Calculated results with some random noise added

With approximate DFT-HSE06, we obtain for the O_i–Ta_Zr complex in baddeleyite (ZrO2) a binding energy of the complex for neutral defects (positive means attraction) of 1.99 eV. With approximate DFT-HSE06, we obtain for the Zr_Ga–Hf_Ga complex in beta-Ga2O3 a binding energy of the complex for n-type limit, E_F = E_c (positive means attraction) of -0.44 eV. With approximate DFT-HSE06, we obtain for the Cl_O–Ca_Al complex in α-Al2O3 a binding energy of the complex for neutral defects (positive means attraction) of 8.29 eV. Calculations on Hf on Al's site next to interstitial H in wurtzite AlN (space group P63mc) with approximate DFT-HSE06 yield a (0/−1) level relative to the valence band maximum of 5.38 eV. With approximate DFT-HSE06, we obtain for C on N's site next to O on N's site in Si2N2O (space group Cmc21) a binding energy of the complex for p-type limit, E_F = E_v (positive means attraction) of 0.27 eV. Calculations on the Sn_In–Sn_Ga complex in InGaZnO4 (space group P2/m, no. 10) (compositionally ordered alloy) with approximate DFT-HSE06 yield a binding energy of the complex for neutral defects (positive means attraction) of -0.43 eV. Calculations on the Vac_Ge–As_Ge complex in Ge with approximate DFT-HSE06 yield a binding energy of the complex for (As_Ge-Vac_Ge)^{-2} formed from As_Ge^{+1} + Vac_Ge^{-3} (positive means attraction) of 1.03 eV. With approximate DFT-HSE06, we obtain for the H_i–S_As complex in CuAu-I ordered InGaAs2 (compositionally ordered alloy) a (+2/0) level relative to the valence band maximum of 0.1 eV. With approximate DFT-r2SCAN, we obtain for vacancy-mediated Mg diffusion on the Hf sublattice in polar orthorhombic HfO2 (space group Pca21, no. 29) (-6 charge state) (remark: The guest and the vacancy have formal charges of one sign, so they may repel, and be kept together only by the definition) an E_m along [0 0 1] of 1.78 eV. Calculations on Al on Si's site next to interstitial C in diamond cubic Si (space group Fd-3m) with approximate DFT-HSE06 (remark: Al_Si–C_i can rearrange into a lower defect) yield a binding energy of the complex for n-type limit, E_F = E_c (positive means attraction) of 0.64 eV. Calculations on diffusion of interstitial N in bixbyite In2O3 (space group Ia-3, no. 206) (+3 charge state) with approximate DFT-HSE06 yield a migration barrier for 3D diffusion of 0.93 eV. With approximate DFT-r2SCAN, we obtain for diffusion of interstitial O in 4H-SiC (space group P63mc, no. 186) (neutral) a migration barrier in the (0 0 1) plane of 2.86 eV. Calculations on the Vac_Ga–N_P complex in GaP with approximate DFT-HSE06 (remark: N_P–v_Ga can rearrange into a lower defect; v_Ga can rearrange into a lower defect) yield a binding energy of the complex for (N_P-Vac_Ga)^{-3} formed from N_P^{0} + Vac_Ga^{-3} (positive means attraction) of 0.5 eV. With approximate DFT-HSE06, we obtain for the Li_i–Zr_Si complex in quartz (SiO2) (space group P3221, no. 154) (remark: the host may rearrange around Zr_Si–Li_i(-1); the host may rearrange around Li_i(-1)) a binding energy of the complex for n-type limit, E_F = E_c (positive means attraction) of 0.75 eV. Calculations on diffusion of interstitial Si in rhombohedral LiTaO3 (space group R3c, no. 161) (+2 charge state) with approximate DFT-r2SCAN yield a migration barrier for 3D diffusion of 3.13 eV. With approximate DFT-r2SCAN, we obtain for diffusion of interstitial Cl in bixbyite Sc2O3 (space group Ia-3, no. 206) (+1 charge state) a migration barrier for 3D diffusion of 2.15 eV.